Estimates, from a fitted model

Columns: ML-estimated average atomic volume [Å³ per atom]; ML-estimated linear thermal expansion coefficient [ppm/K]; ML-estimated tensile modulus [gigapascals]; ML-estimated coefficient of thermal conductivity [W/(m K)]; ML-estimated ΔH_f [eV per atom]
Ba2OS6Si2Zn 23.9 12.4 56 1.17 -1.77
Ta4Nb2.88Pd0.12 18.08 7.2 138 31.6 -0.04
V0.94Bi0.06S 15.30 13.6 143 3.80 -1.11
AlNd4S11SbW 22.3 11.6 70 0.77 -1.64
Pt2SSi 16.04 9.3 110 15.9 -0.59
TaSi1.2Ge0.8 15.19 8.9 322 21.1 -0.40
NdGdO3 14.96 9.9 172 2.09 -3.76
Cu3MoO12Y4 13.01 6.8 147 3.03 -2.67
BrCoO5Te2 16.55 16.4 53 1.66 -1.09
C2Cl2CoFH7O2 11.41 25.5 20.1 1.66 -0.80
AgH5C3SBrN 13.16 28.2 15.3 0.86 -0.10
Cr2H13C6N7OF5 10.66 23.5 24.3 2.04 -0.61
Rb4Mn3P4O15 15.33 17.4 60 1.57 -2.54
AlH2C2I3N 24.4 23.1 16.3 1.97 -0.25
hexagonal AuNbSe2 (#194) 20.3 12.2 87 5.8 -0.71
AuBi2Se5 26.2 15.1 38.6 0.73 -0.22